Calculated results with some random noise added

monoclinic HfO2, Sn at a Hf site paired with Zr replacing a Hf atom / approximate HSE06 / binding energy with pair and constituents neutral 0.29 eV